Machine-learning estimates, not calculations

compound & symmetry & case & theory & result \\
\hline
wurtzite AlN & - & Mg_Al substitution paired with Mn on the Al site & ML-estimated HSE06 & binding energy in the neutral charge state 1.33 eV \\
InGaZnO4 & P2/m & substitutional Ga on the Zn sublattice next to interstitial Cr, an ordered alloy & ML-estimated HSE06 & energy lowering upon pairing, Ga_Zn(+1) + Cr_i(+2) → Ga_Zn–Cr_i(+3) -0.85 eV \\
monoclinic HfO2 & - & complex of substitutional Cd on the Hf sublattice and a F interstitial & ML-predicted HSE06 & equilibrium binding energy at the host's own trapped hole's level 0.42 eV \\
4H-SiC & - & Ti on Si's site next to interstitial Mn & estimated HSE06 & E_B (neutral) 0.87 eV \\
beta-Ga2O3 & - & Zr_Ga-Be_i complex & ML-estimated HSE06 & binding energy (Fermi level at the host's own trapped hole's level) -0.77 eV \\
zinc-blende ZnS & - & C_S-H_i pair & surrogate HSE06 & binding energy (positive if they attract) (C_S(-2) + H_i(+1) → C_S–H_i(-1)) 2.84 eV \\
cubic BAs & F-43m & one Be atom in an interstitial position immediately neighbouring substitutional Cd on the B site & ML-predicted HSE06 & energy gain upon Cd_B(0) + Be_i(0) → Cd_B–Be_i(0) 0.37 eV \\
zinc-blende GaAs & - & Al occupying one Ga site next to the Sn_Ga substitutional defect & ML-HSE06 & binding energy (positive if they attract) (Fermi level at the valence band's top) -0.01 eV \\
HfZrO4 & Pc & Ga_Hf-O_i complex, an ordered alloy & surrogate HSE06 & binding energy of the pair in charge state -5 0.01 eV \\
h-BN & P63/mmc & nearest-neighbour configuration of a single Ca atom replacing B and Be substituting for B & ML-estimated HSE06 & binding energy with pair and constituents neutral 2.27 eV \\
alpha-SnO & P4/nmm & sodium substituting for tin beside chlorine substituting for oxygen & ML-HSE06 & binding energy in the neutral charge state 1.06 eV \\
anatase TiO2 & - & Li substituting for Ti directly beside P on the Ti sublattice & surrogate HSE06 & complex binding energy with E_F at the host's own trapped hole's level 0.61 eV \\
rhombohedral LaAlO3 & R-3c & In on La's site next to Ti on Al's site & estimated HSE06 & fixed-charge binding energy (q = 0) 0.15 eV \\
rock-salt MgO & - & Se_O-Zn_Mg complex & ML-predicted HSE06 & charge-neutral pair binding energy 0.62 eV \\
alpha-GaN & - & complex of a vacancy on the N sublattice and the N-on-Ga substitution at nearest-neighbour separation & ML-HSE06 & binding energy (positive if they attract) (between neutral defects) 2.93 eV \\
zinc-blende GaP & - & H_i interstitial beside interstitial copper & ML-estimated HSE06 & binding energy (positive if they attract) (Cu_i(+1) + H_i(+1) → Cu_i–H_i(+2)) -0.16 eV \\